Rough figures, taken from calculations and perturbed at random.

The entry for the interface of La0.5Bi0.5LuO3 with PbHfO3 grown on PbHfO3(001) records the approximate dielectric-dependent hybrid with spin–orbit coupling valence band discontinuity ΔEv (positive if higher in La0.5Bi0.5LuO3) as 0.1 eV.
The approximate HSE06 with spin–orbit coupling value of the valence band discontinuity ΔEv (positive if higher in CdSe0.1875Te0.8125) for the interface of CdSeTe (81.25% Te) with Zn0.0625Cd0.5Mg0.4375Te grown on CdTe(001) is 0.13 eV.
We consider SrZrO3/YInO3 on SrZrO3(001), for which the approximate dielectric-dependent hybrid with spin–orbit coupling valence band discontinuity ΔEv (positive if higher in SrZrO3) is about -0.76 eV.
The entry for the interface of GaSb with CdSSe (31.25% Se) grown on InAs(110) records the approximate HSE06 with spin–orbit coupling valence band discontinuity ΔEv (positive if higher in GaSb) as 1.58 eV.
Modelling the interface of ZnSSe (87.5% Se) with GaAs grown on Ge(110) with approximate HSE06 with spin–orbit coupling, one finds that the valence band discontinuity ΔEv (positive if higher in ZnS0.125Se0.875) is -0.98 eV.
For the valence band discontinuity ΔEv (positive if higher in Al0.375Ga0.625Sb) for the interface of AlGaSb (37.5% Al) with AlGaSb (6.25% Al) grown on InAs(001), the approximate HSE06 with spin–orbit coupling value is -0.16 eV.
Note that the approximate HSE06 with spin–orbit coupling valence band discontinuity ΔEv (positive if higher in In0.25Ga0.75P) for the interface of InGaP (25% In) with GaP grown on GaP(001) is about -0.1 eV.
